Estimates from a network trained on simulations for materials that may not exist (not calculations)

[ML-r2SCAN+rVV10] amorphous Si–Y–Hf–O (17.2 at.% Si, 10.5 at.% Y, 7.4 at.% Hf and 64.9 at.% O) (remark: a learned potential made the glass): E = 95 GPa
[ML-DFT-r2SCAN] Ru2SnGe (P4/mmm): estimated E_g = 0.00 eV
[ML-DFT-r2SCAN] rubidium tetrafluoroborate (P3121): low-frequency dielectric constant = 4.34
[ML-DFT-r2SCAN] CrMnSi4 (C222): estimated E_g = 0.05 eV
[ML-r2SCAN+rVV10] C12H9Ag3As2N2S12 (P-1): estimated E_g = 1.27 eV
[ML-DFT-r2SCAN] crystalline HfNbN2/ZrO2 (remark: a learned potential made the glass; this method failed a lab check): WF_eff = 3.82 eV
[ML-r2SCAN+rVV10] Ga(010) on ZnO(10−10) (wurtzite structure) (remark: this method failed a lab check): ideal work of separation (W_sep) = 1.42 J m⁻²
[ML-r2SCAN with HSE06 band edges] RuB2 on Ge(110) (remark: this method failed a lab check): electron barrier height = 0.54 eV